# Values estimated by a neural network for possibly hypothetical materials (not simulated directly)

ML-DFT (r2SCAN) run on amorphous Sb44Y35Ta21 oxynitride with 19% N (remark: a learned potential made the glass) finished: formation energy = -2.3 eV/atom
ML-DFT (r2SCAN) run on a-Si0.68Sc0.23Ta0.09O1.93 (remark: a learned potential made the glass) finished: formation energy = -3.1 eV/atom
ML-DFT (r2SCAN) run on amorphous Ge52Sc27Y21 oxynitride with 25% N (remark: a learned potential made the glass) finished: formation energy = -2.4 eV/atom
ML-DFT (r2SCAN) run on a-Si0.4Al0.38Sc0.13Ti0.09O1.745 (remark: a learned potential made the glass) finished: formation energy = -3.1 eV/atom
ML-r2SCAN+D3 run on a-As45S44Te11 (remark: a learned potential made the glass) finished: formation energy = 0.0 eV/atom
ML-r2SCAN+D3 run on a-Ga12Ge27S56Te5 (remark: a learned potential made the glass) finished: formation energy = -0.4 eV/atom
ML-DFT (r2SCAN) run on a-Si0.71Al0.29OxNy (N/(N+O) = 0.39) (remark: a learned potential made the glass) finished: formation energy = -2.2 eV/atom
ML-r2SCAN+D3 run on a-As37Te63 (remark: a learned potential made the glass) finished: formation energy = 0.1 eV/atom
ML-DFT (r2SCAN) run on amorphous Sb48Al26Sc20Sr6 oxide (remark: a learned potential made the glass) finished: formation energy = -2.5 eV/atom
ML-r2SCAN+D3 run on a-Ge18S35Sb36Se11 (remark: a learned potential made the glass) finished: formation energy = -0.1 eV/atom
ML-r2SCAN+D3 run on a-As29Ga7Ge6Te58 (remark: a learned potential made the glass) finished: formation energy = 0.0 eV/atom
ML-r2SCAN+D3 run on amorphous Sb28Te72 (remark: a learned potential made the glass) finished: formation energy = 0.0 eV/atom
ML-DFT (r2SCAN) run on a-La0.38Al0.3Ta0.2Si0.12O1.76 (remark: a learned potential made the glass) finished: formation energy = -3.3 eV/atom
ML-DFT (r2SCAN) run on amorphous Sb74Y26 oxynitride with 17% N (remark: a learned potential made the glass) finished: formation energy = -1.9 eV/atom
ML-DFT (r2SCAN) run on a-Si0.56Ta0.44OxNy (N/(N+O) = 0.05) (remark: a learned potential made the glass) finished: formation energy = -2.8 eV/atom
ML-DFT (r2SCAN) run on a-Si0.75La0.25OxNy (N/(N+O) = 0.24) (remark: a learned potential made the glass) finished: formation energy = -2.6 eV/atom